Surrogate-model predictions

[ML-r²SCAN+rVV10] orthorhombic Ir2Si(100) on a tetragonal Cr5B3(112) substrate: separation work = 5.07 J m-2
[ML-r²SCAN+rVV10] Sb(0001)/rhombohedral MoB2-type MoB2(10−14) (remark: this method has passed no lab check, and failed one on pairs that react): ideal work of separation (W_sep) = 1.19 J m-2
[ML-r²SCAN+rVV10] cubic NbO(100) on a cubic Au(110) substrate: separation work = 3.34 J m-2
[ML-r²SCAN+rVV10] cubic CoSi(110) on a cubic LaNi2(110) substrate: separation work = 3.45 J m-2